Rough figures, taken from calculations and perturbed at random

crystal	symmetry	case	method	result
HZO (HfZrO4)	Pc, no. 7	hydrogen interstitial paired with a hydrogen interstitial, ordered arrangement of the alloy atoms	approximate HSE06 hybrid DFT	E_CBM - E(0/2+) 1.43 eV
beta-Si3N4	P63/m	C on N's site next to P on Si's site	approximate HSE06 hybrid DFT	E_CBM - E(0/+) 4.56 eV
wurtzite AlN	P63mc	Li on Al's site next to S on N's site	approximate HSE06 hybrid DFT	E_CBM - E(−/0) 3.79 eV